Calculated results with some random noise added

Q: What does approximate HSE06 give for Ca on Hf's site next to Zr on Hf's site in monoclinic HfO2 (P21/c) (remark: the host may rearrange around Ca_Hf–Zr_Hf(0); the host may rearrange around Ca_Hf(0))?
A: The pairing energy (Ca_Hf[0] + Zr_Hf[0] -> (Ca_Hf-Zr_Hf)[0], energy cost of separating the pair) is -0.08 eV.